GaAgLa2S5 [Cmc2_1, orthorhombic] by ML-r2SCAN → effective mass of electrons 0.67 mₑ
film of trigonal Er2O2Se(01-11) on cubic AlAs(100) by ML-r²SCAN+rVV10 (remark: this method failed a lab check) → ideal work of separation 1.17 J/m2
fcc Cu(100)/orthorhombic Ta3N5(001) interface by ML-r²SCAN+rVV10 with HSE06 band edges (remark: this method failed a lab check) → electron injection barrier 0.38 eV
film of cubic TiCoSb(110) on orthorhombic BaSiN2(010) by ML-r²SCAN+rVV10 (remark: this method failed a lab check) → ideal work of separation 0.68 J/m2
interface of In0.5625Ga0.4375As with Cd0.5625Mg0.4375S (substrate: InP(001)) by ML-HSE06+SOC (remark: this method failed a lab check) → CBO (Cd0.5625Mg0.4375S − In0.5625Ga0.4375As) 0.53 eV
interface of In0.1875Ga0.8125N with AlN (substrate: GaN(0001)) by ML-HSE06+SOC (remark: this method failed a lab check) → CBO (AlN − In0.1875Ga0.8125N) 1.72 eV
film of trigonal MgAl2C2(10-11) on α-GaGeTe(0001) by ML-r²SCAN+rVV10 (remark: this method failed a lab check) → ideal work of separation 0.33 J/m2
AgBa6P2C [P2_1/c, monoclinic] by ML-HSE06 → estimated energy band gap 0.00 eV
glassy Y2O3–CaO–ZrO2 (29 mol% Y2O3, 50.3 mol% CaO, 20.6 mol% ZrO2) by ML-r²SCAN with HSE06's shift (remark: a learned potential made the glass; this method failed a lab check) → estimated optical band gap (Tauc) 5.12 eV
PbCuGaSc2S3 [Pmn2_1, orthorhombic], S_i diffusion, path: the easiest by ML-r²SCAN on a learned potential's paths → migration energy 0.80 eV
glassy La2O3–HfO2–Al2O3 (29.9 mol% La2O3, 54 mol% HfO2, 16.1 mol% Al2O3) by ML-r²SCAN+rVV10 (remark: a learned potential made the glass) → tensile modulus 107 GPa
Co4Ge [P4/m], (310) surface by ML-r2SCAN → surface formation energy 1.81 J/m2